CsK5Mg6F18 (C2/m) by ML-DFT-HSE06 → electronic permittivity 1.97
Mg2CdNiS4 (Pmn2_1) by ML-DFT-r2SCAN → electronic permittivity by r2SCAN 5.14
YVO2(SnO3)2 (Aem2) by ML-DFT-HSE06 → electronic permittivity 4.05
Li4MnGeO6 (C2) by ML-r2SCAN+U and HSE06 → electronic permittivity 3.99
SrPb5W2O12 (R3) by ML-DFT-HSE06 → electronic permittivity 4.91
lutetium borate (LuBO3) (R-3c) by ML-DFT-r2SCAN → electronic permittivity by r2SCAN 3.27
In4GeSe4 (Pa-3) by ML-r2SCAN0 → electronic permittivity 7.72
CuMg2(PO4)2 (P-1) by ML-DFT-HSE06 → electronic permittivity 2.72
Li2Ta3H4S6O3 (R3) by ML-DFT-r2SCAN → electronic permittivity 5.58
Ra2RhO4 (P2_1/c) by ML-HSE06, on the structure from r2SCAN+U → electronic permittivity in HSE06 4.59
YBiO3 (Pnma) by ML-HSE06, on the structure from r2SCAN+U+rVV10 → electronic permittivity 4.91
ScBiTe3 (R3m) by ML-DFT-r2SCAN → electronic permittivity by r2SCAN 15.0
K3Pt2O4 (Cmcm) by ML-DFT-HSE06 → electronic permittivity 6.21
Rb2KMoF6 (Fm-3m) by ML-r2SCAN+U and HSE06 → electronic permittivity 2.08
Rb2AgLuBr6 (Fm-3m) by ML-DFT-r2SCAN → electronic permittivity by r2SCAN 3.29
La4Ta2Ti2Cl4O13 (Cmc2_1) by ML-r2SCANh → electronic permittivity 4.27